Predictions of a model fitted to DFT for real and hypothetical materials (not simulated directly):

ML-r2SCAN+rVV10 run on Bi2Te3 (Pnma) finished: ΔEf = -0.22 eV atom⁻¹
ML-r2SCAN meta-GGA run on crystalline PtZr on amorphous HfO2 with 7 O/nm² between them (remark: a learned potential made the glass; this method failed a lab check) finished: effective work function of the metal on the dielectric = 4.04 eV
ML-r2SCAN+rVV10 run on Ca(111) on Sn-ended CaSnO3(010) (remark: this method failed a lab check) finished: work of interfacial separation per unit area = 3.34 J/m^2
ML-r2SCAN meta-GGA run on CsCd(SCN)3 (P21/c) finished: predicted bandgap = 3.83 eV